{"formula": "amorphous 56.3SiO2–14.9Ta2O5–28.7GeO2 (mol%)", "xc": "an ML model of a learned potential", "mass density (ρ) [g/cm3]": 3.70}